Approximate values from a learned model (not calculations).

aluminum telluride AlTe (P-6m2, hexagonal) by ML-r²SCAN+rVV10 (remark: without LO-TO splitting) => highest phonon wavenumber at q = 0 (without LO–TO splitting) 427 cm⁻¹
Ge2Mn2O7 (P4_2/mnm, tetragonal) by ML-DFT-r2SCAN (remark: without LO-TO splitting) => highest phonon wavenumber at q = 0 (without LO–TO splitting) 850 cm⁻¹
F2Sr2Te (P-3m1, trigonal) by ML-DFT-r2SCAN (remark: without LO-TO splitting) => highest phonon wavenumber at q = 0 (without LO–TO splitting) 259 cm⁻¹
BF3 (P6322) by ML-DFT-r2SCAN (remark: without LO-TO splitting) => highest phonon wavenumber at q = 0 (without LO–TO splitting) 1282 cm⁻¹
magnesium uranium fluoride MgUF6 (Fm-3m, cubic) by ML-DFT-r2SCAN (remark: without LO-TO splitting) => highest phonon wavenumber at q = 0 (without LO–TO splitting) 590 cm⁻¹
strontium lanthanum scandium oxide SrLaScO4 (I4mm, tetragonal) by ML-r²SCANh (remark: without LO-TO splitting) => highest phonon wavenumber at q = 0 (without LO–TO splitting) 623 cm⁻¹
NaCu5Ag2O6 (I-42m) by ML-r²SCAN+U (remark: without LO-TO splitting) => highest phonon wavenumber at q = 0 (without LO–TO splitting) 619 cm⁻¹
Cu3NbSe4 (P-43m) by ML-HSEsol (remark: without LO-TO splitting) => highest phonon wavenumber at q = 0 (without LO–TO splitting) 323 cm⁻¹
lutetium tungsten oxide LuWO4 (P-1, triclinic) by ML-r²SCAN+rVV10 (remark: without LO-TO splitting) => highest phonon wavenumber at q = 0 (without LO–TO splitting) 843 cm⁻¹
BiO6Se2 (P2_1/c, monoclinic) by ML-r²SCAN+U (remark: without LO-TO splitting) => highest phonon wavenumber at q = 0 (without LO–TO splitting) 796 cm⁻¹
magnesium indium telluride MgIn2Te4 (I-4, tetragonal) by ML-r²SCAN+rVV10 (remark: without LO-TO splitting) => highest phonon wavenumber at q = 0 (without LO–TO splitting) 247 cm⁻¹
Li2NiMnTi2O8 (C2/m) by ML-r²SCAN+U (remark: without LO-TO splitting) => highest phonon wavenumber at q = 0 (without LO–TO splitting) 728 cm⁻¹
MgTi3ZnS4O4 (Pa-3) by ML-DFT-r2SCAN (remark: without LO-TO splitting) => highest phonon wavenumber at q = 0 (without LO–TO splitting) 639 cm⁻¹
SrCaOS (Cmcm) by ML-DFT-r2SCAN (remark: without LO-TO splitting) => highest phonon wavenumber at q = 0 (without LO–TO splitting) 489 cm⁻¹
H3LaO3 (C2, monoclinic) by ML-DFT-r2SCAN (remark: without LO-TO splitting) => highest phonon wavenumber at q = 0 (without LO–TO splitting) 3775 cm⁻¹
In2Se5 (P4222) by ML-r²SCANh (remark: without LO-TO splitting) => highest phonon wavenumber at q = 0 (without LO–TO splitting) 256 cm⁻¹
As2OSr4 (I4/mmm, tetragonal) by ML-r²SCANh (remark: without LO-TO splitting) => highest phonon wavenumber at q = 0 (without LO–TO splitting) 359 cm⁻¹
strontium tin oxide Sr2Sn2O5 (Pbam, orthorhombic) by ML-r²SCAN+U (remark: without LO-TO splitting) => highest phonon wavenumber at q = 0 (without LO–TO splitting) 676 cm⁻¹
MgSnGeAsP (P4mm) by ML-DFT-r2SCAN (remark: without LO-TO splitting) => highest phonon wavenumber at q = 0 (without LO–TO splitting) 339 cm⁻¹
BaMgSn2O6 (P4/mmm) by ML-DFT-r2SCAN (remark: without LO-TO splitting) => highest phonon wavenumber at q = 0 (without LO–TO splitting) 738 cm⁻¹
hafnium tin oxide Hf3SnO8 (Cmmm, orthorhombic) by ML-PBE0 (remark: without LO-TO splitting) => highest phonon wavenumber at q = 0 (without LO–TO splitting) 787 cm⁻¹
aluminum vanadium gallium oxide AlV2GaO8 (P2/c, monoclinic) by ML-DFT-r2SCAN (remark: without LO-TO splitting) => highest phonon wavenumber at q = 0 (without LO–TO splitting) 903 cm⁻¹
Ba3Cu6O28P6PbW (C2/c, monoclinic) by ML-PBEsol+U (remark: without LO-TO splitting) => highest phonon wavenumber at q = 0 (without LO–TO splitting) 1128 cm⁻¹
Cu3Hf6O26Pt3Rb6 (Cmmm, orthorhombic) by ML-DFT-r2SCAN (remark: without LO-TO splitting) => highest phonon wavenumber at q = 0 (without LO–TO splitting) 780 cm⁻¹
CLiN (P6_3/mmc, hexagonal) by ML-DFT-r2SCAN (remark: without LO-TO splitting) => highest phonon wavenumber at q = 0 (without LO–TO splitting) 2471 cm⁻¹
intermetallic Mn5Fe (Cmmm, orthorhombic) by ML-DFT-r2SCAN (remark: without LO-TO splitting) => highest phonon wavenumber at q = 0 (without LO–TO splitting) 267 cm⁻¹
YSb3Te6 (R3m) by ML-HSE06+D3 (remark: without LO-TO splitting) => highest phonon wavenumber at q = 0 (without LO–TO splitting) 191 cm⁻¹
barium uranium arsenide Ba2UAs3 (C2/m, monoclinic) by ML-DFT-r2SCAN (remark: without LO-TO splitting) => highest phonon wavenumber at q = 0 (without LO–TO splitting) 184 cm⁻¹
intermetallic Sc2Mn3VIn8 (P-1, triclinic) by ML-DFT-r2SCAN (remark: without LO-TO splitting) => highest phonon wavenumber at q = 0 (without LO–TO splitting) 233 cm⁻¹
cesium thulium calcium telluride CsTmCaTe3 (Cmcm, orthorhombic) by ML-r²SCAN+rVV10 (remark: without LO-TO splitting) => highest phonon wavenumber at q = 0 (without LO–TO splitting) 200 cm⁻¹
calcium manganese telluride Ca4MnTe5 (I-4, tetragonal) by ML-r²SCAN+rVV10 (remark: without LO-TO splitting) => highest phonon wavenumber at q = 0 (without LO–TO splitting) 205 cm⁻¹
neodymium rhodium silicide Nd2RhSi3 (P6/mmm, hexagonal) by ML-DFT-r2SCAN (remark: without LO-TO splitting) => highest phonon wavenumber at q = 0 (without LO–TO splitting) 431 cm⁻¹